ZnTe/MgSe on InP(001)
functional: ML-HSE06 + SOC
remark: this method failed a lab check
ΔEv (ZnTe relative to MgSe): 1.97 eV